Crystal  Method  Interface dipole barrier [eV]
P6/mmm YCu5(10-10) on Fd-3m CoCr2O4(110), fit 2  ML-r2SCAN+rVV10  -1.16
NaTmS₂(0001) on top of germanium(110)  ML-r2SCAN+rVV10  -1.69
lithium iodide (100) on top of lanthanum zirconate (110), coincidence cell 2  ML-r2SCAN+rVV10  0.97
CsAgO(101) on top of rhombohedral alumina(0001)  ML-r2SCAN+rVV10  -2.63
germanium selenide (100) on top of germanium disulfide (001)  ML-r2SCAN+rVV10  0.08
copper monotelluride (001) on top of Ca₂PI(101̄1)  ML-r2SCAN+rVV10  0.47
Fm-3m Ir(111) on R-3m MgB9N(0001)  ML-r2SCAN+rVV10  1.10
K₂PtS₂(011) on top of TiPtGe(110)  ML-r2SCAN+rVV10  -2.53
t-ZrO₂(001) on top of Zn₃Mo₂O₉(001)  ML-r2SCAN+rVV10  0.32
dysprosium oxide (110) on top of orthorhombic perovskite barium titanate (100)  ML-r2SCAN+rVV10  -1.80
YAg(110) on top of bismuth oxyfluoride (001)  ML-r2SCAN+rVV10  -0.47
zinc metasilicate (010) on top of hexagonal molybdenum ditelluride (0001)  ML-r2SCAN+rVV10  0.62
YCuO₂(112̄2) on top of cesium sulfide (100)  ML-r2SCAN+rVV10  1.74
GaO₂H(100) on top of monoclinic bismuth vanadate (010)  ML-r2SCAN+rVV10  -0.06
P4/nmm SrHBr(001) on F-43m InP(110)  ML-r2SCAN+rVV10  -0.13
sodium telluride (110) on top of ScAl₃C₃(0001)  ML-r2SCAN+rVV10  0.77
barium fluoride (110) on top of 6H silicon carbide (0001)B  ML-r2SCAN+rVV10  -3.11
LiPd(101̄0) on top of barium zirconate (100)  ML-r2SCAN+rVV10  1.54
titanium nitride (100) on top of boron arsenide (110)  ML-r2SCAN+rVV10  -2.14
F-43m TiNiSn(110) on Fm-3m CaSe(100)  ML-r2SCAN+rVV10  1.60
Fm-3m YH2(111) on P-3m1 Nd2O2S(0001)  ML-r2SCAN+rVV10  0.60
orthorhombic bismuth vanadate (010) on top of indium phosphide (100)  ML-r2SCAN+rVV10  0.10
Pnma Cr3C2(001) on I4/mmm Ca4P2O(001), fit 2  ML-r2SCAN+rVV10  2.54
R-3m KLaTe2(10-14) on Pnma YF3(010)  ML-r2SCAN+rVV10  0.11
P42/mnm GeO2(110) on Fd-3m MgAl2O4(110)  ML-r2SCAN+rVV10  1.40
nickel arsenide (101̄0) on top of germanium selenide (001)  ML-r2SCAN+rVV10  0.45
CuMnAs(001) on top of ScAlN₂(100) [wurtzite (11-20)]  ML-r2SCAN+rVV10  1.51
lutetium monosulfide (100) on top of triclinic HZO(110) [baddeleyite (110)]  ML-r2SCAN+rVV10  0.30
HoRh(110) on top of barium hexafluorotitanate (112̄0)  ML-r2SCAN+rVV10  -0.60
Pm-3m RuAl(110) on I41/amd TbAsO4(100)  ML-r2SCAN+rVV10  0.16
boron(011̄2) on top of tin monoxide (001)  ML-r2SCAN+rVV10  1.02
trinickel silicide (110) on top of hexagonal molybdenum disulfide (0001)  ML-r2SCAN+rVV10  -0.46